Machine-learning estimates:

We ran ML-DFT-r2SCAN on Ag2Pt in I4/mmm and found that its bulk modulus is 148 GPa.
When Ni-H glass (37 at.% H, balance Ni, ρ = 2.133 g/cm³) is calculated with ML-r²SCAN+rVV10 (remark: a learned potential made the glass), the Young's modulus E is 130 GPa.
We ran ML-DFT-r2SCAN on trigonal AsCu2NaS4 in P3121 (temperature: 300) and found that its directionally averaged lattice thermal conductivity κl at 300 K for a monoisotopic composition (Peierls–Boltzmann equation, r2SCAN) is 1.0 W/(m·K).
We ran ML-DFT-r2SCAN on monoclinic K2HAsO4·2H2O in P21/c and found that its predicted band-gap energy is 5.0 eV.
When a (110)-oriented surface of monoclinic hafnium nitride Hf5N2 in C2/c is calculated with ML-DFT (LDA), the surface energy is 2.5 J m-2.
When hexagonal thulium cobalt antimonide Tm6CoSb2 in P-62m is calculated with ML-r²SCAN+rVV10 (remark: 4f levels left out), the predicted band-gap energy is 0.0 eV.
We ran ML-DFT-r2SCAN on orthorhombic scandium gallium oxide ScGaO3 in Pbcn (temperature: 300) and found that its directionally averaged lattice thermal conductivity κl at 300 K for a monoisotopic composition (Peierls–Boltzmann equation, r2SCAN) is 10 W/(m·K).
We ran an ML model of a dielectric-dependent hybrid with spin–orbit coupling on BiAl0.75Sc0.25O3/KNbO3 on CaTi0.75Ge0.25O3(001) (remark: this method failed a lab check) and found that its valence band lineup (first layer measured from the second layer) is 0.9 eV.